Estimates from a network trained on simulations.

RuMnCuO6 (P3m1) by ML-r²SCAN+U => plasma frequency along the direction where it is lowest 0.58 eV
NiMg3Ge4P8 (C2) by ML-r2SCAN => average volume per atom 20.8 Å³/atom
Ga0.875Al0.125As/MgSe0.5625S0.4375 heterostructure grown on InP(001) by ML-HSE06 with spin–orbit coupling => predicted band gap E_g of the second layer 3.69 eV
Ti2AlN(0001) [P63/mmc] grown on molybdenum monocarbide (11-20) [P-6m2], fit 3 by ML-r²SCAN+rVV10 => minimum atom–atom distance between film and substrate 2.14 Å
InGeS3 (P21/c) by ML-r2SCAN => energy separation ΔE to the next valence band 0.077 eV
Ga3O7P (R3m), zinc dopant on an oxygen site by ML-r²SCAN with HSE06 band edges (remark: further charges may be stable) => (0/−) charge transition level below the CBM 0.78 eV
AlCrMg2 (Fm-3m) by ML-r2SCAN => D_calc 2.85 g/cm³
Co3Sr (R-3m) by ML-r2SCAN => energy of the lowest non-ferromagnetic order relative to the ferromagnetic state -1 meV per magnetic atom